* In0.625Ga0.375As0.6875P0.3125/In0.375Ga0.625As0.9375P0.0625 on AlAs0.375Sb0.625(001): ML-HSE06 with spin–orbit coupling (remark: this method failed a lab check) band offset CBM(In0.375Ga0.625As0.9375P0.0625) − CBM(In0.625Ga0.375As0.6875P0.3125) -0.05 eV
* monolayer h-BN contacted by Cd(0001): ML-r²SCAN+rVV10 unrelaxed work of adhesion 0.32 J/m²
* a-As28Te23Se49: ML-r²SCAN+rVV10 (remark: a learned potential made the glass) mass density (ρ) 4.78 g/cc
* monolayer MoSe2 contacted by Ag(100): ML-r²SCAN+rVV10 with HSE06 band edges (remark: this method failed a lab check) n-type SBH 0.53 eV